Surrogate-model predictions for possibly hypothetical materials

Calculations on AgMn₂BiSe₄ (No. 161) (at T = 300 K) with ML-r2SCAN+rVV10 yield a frequency below which heat is carried (50%) of 23.4 cm-1.

With ML-r2SCAN+rVV10, we obtain for Cs₂Sr₂MgMn₂Bi₄ (No. 7) (at T = 300 K) a frequency below which heat is carried (50%) of 22.3 cm-1.